Machine-learning estimates, not calculations

ML-DFT-HSE06 gives interstitial Se diffusion in monoclinic HfO2 (q=+2) a migration barrier of 2.68 eV. ML-estimated DFT-r2SCAN predicts that Va_Ir-mediated Pd_Ir diffusion in fcc Ir has a migration barrier of 2.39 eV. surrogate DFT-r2SCAN gives Sc migration by the interstitial mechanism in Si3N4 (P63/m) (β-phase, charge +3) a migration barrier of 0.33 eV. estimated DFT-r2SCAN gives interstitial Sn diffusion in tetragonal ZrO2 (q=0) a migration barrier of 1.24 eV. surrogate DFT-r2SCAN predicts that C migration by the interstitial mechanism in GaAs (F-43m) (zinc-blende, charge -2) has a migration barrier of 1.04 eV. estimated DFT-HSE06 gives interstitial Mn diffusion in diamond-cubic Ge (q=0) a migration barrier of 0.31 eV. estimated DFT-r2SCAN gives Be migration by the vacancy mechanism in BN (F-43m) (zinc-blende, on B's site, paired with a vacancy of B, charge -4) a migration barrier of 2.96 eV. estimated DFT-r2SCAN gives Va_Ti-mediated F_Ti diffusion in rock-salt TiN a migration barrier of 3.21 eV. surrogate DFT-r2SCAN predicts that interstitial Cl diffusion in zircon-type ZrSiO4 (q=+3) has a migration barrier of 1.16 eV. estimated DFT-r2SCAN predicts that Ca migration by the interstitial mechanism in SiC (P63mc) (4H, charge +2) has a migration barrier of 2.38 eV. surrogate DFT-r2SCAN gives interstitial O diffusion in ordered zinc-blende SiGe (q=-2) a migration barrier of 1.63 eV. surrogate DFT-r2SCAN gives Va_Be-mediated Sc_Be diffusion in wurtzite BeO (q=-1) a migration barrier of 2.32 eV. estimated DFT-r2SCAN gives N migration by the interstitial mechanism in GeO2 (P3121) (α-quartz, charge -3) a migration barrier of 1.53 eV. surrogate DFT-r2SCAN gives interstitial Ge diffusion in zinc-blende AlAs (q=+2) a migration barrier of 1.38 eV. ML-estimated DFT-r2SCAN predicts that Mn migration by the interstitial mechanism in Sc2O3 (Ia-3) (bixbyite, charge +2) has a migration barrier of 1.07 eV. ML-predicted DFT-r2SCAN gives Va_Ti-mediated Ag_Ti diffusion in rock-salt TiC a migration barrier of 4.98 eV. ML-DFT-r2SCAN gives interstitial Co diffusion in corundum Al2O3 (q=+2) a migration barrier of 3.22 eV. estimated DFT-HSE06 predicts that Va_Mg-mediated Fe_Mg diffusion in rock-salt MgO (q=-3) has a migration barrier of 1.87 eV. estimated DFT-r2SCAN predicts that Cl migration by the vacancy mechanism in In2O3 (Ia-3) (bixbyite, on O's site, paired with a vacancy of O, charge +1) has a migration barrier of 2.69 eV. surrogate DFT-r2SCAN gives interstitial Cu diffusion in wurtzite ZnO (q=+2) a migration barrier of 0.52 eV. ML-DFT-r2SCAN predicts that Va_Zn-mediated Mo_Zn diffusion in zinc-blende ZnSe (q=-1) has a migration barrier of 1.75 eV. ML-estimated DFT-r2SCAN gives interstitial B diffusion in bulk 2H-WSe2 (q=+3) a migration barrier of 1.12 eV. ML-estimated DFT-r2SCAN gives Va_Pt-mediated Ag_Pt diffusion in fcc Pt a migration barrier of 1.48 eV. surrogate DFT-r2SCAN predicts that interstitial I diffusion in ordered zinc-blende InGaAs2 (q=-1) has a migration barrier of 0.79 eV. surrogate DFT-HSE06 gives interstitial P diffusion in ordered crystalline InGaZnO4 (q=-1) a migration barrier of 0.97 eV. estimated DFT-r2SCAN predicts that interstitial As diffusion in bulk 2H-WS2 (q=0) has a migration barrier of 0.78 eV. ML-DFT-HSE06 gives Ba migration by the interstitial mechanism in MoS2 (P63/mmc) (bulk 2H, charge +2) a migration barrier of 1.39 eV. estimated DFT-HSE06 predicts that interstitial Cr diffusion in rhombohedral LaAlO3 (q=+4) has a migration barrier of 2.14 eV. surrogate DFT-r2SCAN predicts that Va_Ru-mediated S_Ru diffusion in hcp Ru has a migration barrier of 1.7 eV. ML-DFT-r2SCAN predicts that Va_Ga-mediated W_Ga diffusion in wurtzite GaN (q=0) has a migration barrier of 2.92 eV. estimated DFT-r2SCAN gives Va_P-mediated N_P diffusion in zinc-blende GaP (q=+1) a migration barrier of 2.71 eV. ML-estimated DFT-r2SCAN gives Pt migration by the interstitial mechanism in HfSiO4 (I41/amd) (zircon-type, charge +1) a migration barrier of 0.84 eV.